Output of a DFT surrogate for known or invented materials.

Task: estimate the ML-r2SCAN result for tetragonal Mg14GaSn in P4/mmm.
Answer: estimated VBM–CBM gap 0.00 eV